Calculated results with some random noise added

## polar orthorhombic HfO2, W replacing a Hf atom
approximate HSE06 results
ε(+1/0) above the valence band maximum: 3.83 eV